{"formula": "ordered Mg0.5Hg0.5S", "sg": "No. 160", "case": "neutral vacancy on the Mg sublattice (V_Mg), Mg-rich chemical potentials", "xc": "ML-r²SCAN+rVV10", "defect formation energy [eV]": 5.5}
{"formula": "Y2PdZn5", "sg": "Cmcm", "case": "neutral Y vacancy, Y-rich", "xc": "ML-r2SCAN meta-GGA", "defect formation energy [eV]": 3.0}
{"formula": "Sr4Be2Sb2Se3", "sg": "No. 164", "case": "neutral vacancy on the Se sublattice (V_Se), Se-rich chemical potentials", "xc": "ML-r²SCAN+rVV10", "defect formation energy [eV]": 5.2}
{"formula": "Sr3Au4Bi2", "sg": "C2/m", "case": "neutral Sr vacancy, Sr-rich", "xc": "ML-r²SCAN+rVV10", "defect formation energy [eV]": 3.5}
{"formula": "Sr4AlGa7O16", "sg": "No. 4", "case": "neutral vacancy on the Sr sublattice (V_Sr), Sr-rich chemical potentials", "xc": "ML-r2SCAN meta-GGA", "defect formation energy [eV]": 10.4}
{"formula": "ordered Sn0.1875Si0.8125", "sg": "No. 1", "case": "neutral vacancy on the Si sublattice (V_Si), Si-rich chemical potentials", "xc": "ML-r2SCAN meta-GGA", "defect formation energy [eV]": 2.9}
{"formula": "Sc2SiSe", "sg": "No. 141", "case": "neutral vacancy on the Sc sublattice (V_Sc), Sc-rich chemical potentials", "xc": "ML-r2SCAN meta-GGA", "defect formation energy [eV]": 4.3}
{"formula": "Be3Ag4Bi4", "sg": "No. 71", "case": "neutral vacancy on the Be sublattice (V_Be), Be-rich chemical potentials", "xc": "ML-r2SCAN meta-GGA", "defect formation energy [eV]": -0.3}
{"formula": "SnV16S24", "sg": "P-31m", "case": "neutral S vacancy, S-rich", "xc": "ML-r2SCAN meta-GGA", "defect formation energy [eV]": 2.7}
{"formula": "K16HfZrSb14O48", "sg": "No. 51", "case": "neutral vacancy on the O sublattice (V_O), O-rich chemical potentials", "xc": "ML-r2SCAN meta-GGA", "defect formation energy [eV]": 1.4}
{"formula": "ScTi3N4", "sg": "No. 65", "case": "neutral vacancy on the N sublattice (V_N), N-rich chemical potentials", "xc": "ML-r2SCAN meta-GGA", "defect formation energy [eV]": 3.4}
{"formula": "BaAlCuS3", "sg": "No. 63", "case": "neutral vacancy on the Cu sublattice (V_Cu), Cu-rich chemical potentials", "xc": "ML-r2SCAN meta-GGA", "defect formation energy [eV]": 0.3}
{"formula": "Sm12SiO20", "sg": "I23", "case": "neutral O vacancy, O-rich", "xc": "ML-r2SCAN meta-GGA", "defect formation energy [eV]": 6.2}
{"formula": "LaUBa", "sg": "No. 189", "case": "neutral vacancy on the La sublattice (V_La), La-rich chemical potentials", "xc": "ML-r2SCAN meta-GGA", "defect formation energy [eV]": 1.6}
{"formula": "RbNaLiBr3", "sg": "No. 12", "case": "neutral vacancy on the Li sublattice (V_Li), Li-rich chemical potentials", "xc": "ML-r²SCAN+rVV10", "defect formation energy [eV]": 4.5}
{"formula": "FePtB", "sg": "Fdd2", "case": "neutral Pt vacancy, Pt-rich", "xc": "ML-r2SCAN meta-GGA", "defect formation energy [eV]": 1.7}
{"formula": "NaPbP3O9", "sg": "No. 2", "case": "neutral vacancy on the Na sublattice (V_Na), Na-rich chemical potentials", "xc": "ML-r2SCAN meta-GGA", "defect formation energy [eV]": 5.8}
{"formula": "Al4Si3O12", "sg": "No. 62", "case": "neutral vacancy on the Si sublattice (V_Si), Si-rich chemical potentials", "xc": "ML-r2SCAN meta-GGA", "defect formation energy [eV]": 14.3}
{"formula": "BaLuCo2O6", "sg": "No. 123", "case": "neutral vacancy on the Lu sublattice (V_Lu), Lu-rich chemical potentials", "xc": "ML-r²SCAN+U", "defect formation energy [eV]": 12.5}
{"formula": "BeSi4S9", "sg": "P42/mnm", "case": "neutral S vacancy, S-rich", "xc": "ML-r2SCAN meta-GGA", "defect formation energy [eV]": 2.2}
{"formula": "Ba2CeNpS6", "sg": "No. 14", "case": "neutral vacancy on the S sublattice (V_S), S-rich chemical potentials", "xc": "ML-r²SCAN+rVV10", "defect formation energy [eV]": 2.8}
{"formula": "Y3GaW8N16", "sg": "No. 62", "case": "neutral vacancy on the N sublattice (V_N), N-rich chemical potentials", "xc": "ML-r2SCAN meta-GGA", "defect formation energy [eV]": 1.1}
{"formula": "Fr2AlCd2GaCu2Se8", "sg": "No. 121", "case": "neutral vacancy on the Se sublattice (V_Se), Se-rich chemical potentials", "xc": "ML-r²SCAN+rVV10", "defect formation energy [eV]": 1.3}
{"formula": "Ti5Te4", "sg": "No. 4", "case": "neutral vacancy on the Ti sublattice (V_Ti), Ti-rich chemical potentials", "xc": "ML-r2SCAN meta-GGA", "defect formation energy [eV]": 0.7}
{"formula": "K2MoSe4", "sg": "No. 62", "case": "neutral vacancy on the Se sublattice (V_Se), Se-rich chemical potentials", "xc": "ML-r2SCAN meta-GGA", "defect formation energy [eV]": 2.2}
{"formula": "Mg2TeS", "sg": "R-3m", "case": "neutral S vacancy, S-rich", "xc": "ML-r²SCAN+rVV10", "defect formation energy [eV]": 4.4}
{"formula": "Ag2SO4", "sg": "Fddd", "case": "neutral S vacancy, S-rich", "xc": "ML-r2SCAN meta-GGA", "defect formation energy [eV]": 8.8}
{"formula": "Nb3VO6(SO4)4", "sg": "No. 3", "case": "neutral vacancy on the O sublattice (v_O), O-rich chemical potentials", "xc": "ML-r2SCAN meta-GGA", "defect formation energy [eV]": 1.3}
{"formula": "Al8SnB28W7C4", "sg": "P6/mmm", "case": "neutral Al vacancy, Al-rich", "xc": "ML-r2SCAN meta-GGA", "defect formation energy [eV]": -0.2}
{"formula": "FeAlTiO5", "sg": "No. 8", "case": "neutral vacancy on the Ti sublattice (V_Ti), Ti-rich chemical potentials", "xc": "ML-r²SCAN+U", "defect formation energy [eV]": 13.7}
{"formula": "Mo8O21", "sg": "No. 7", "case": "neutral vacancy on the O sublattice (V_O), O-rich chemical potentials", "xc": "ML-r2SCAN meta-GGA", "defect formation energy [eV]": 3.6}
{"formula": "Ag2HgGeTe4", "sg": "No. 121", "case": "neutral vacancy on the Hg sublattice (V_Hg), Hg-rich chemical potentials", "xc": "ML-r²SCAN+rVV10", "defect formation energy [eV]": 0.9}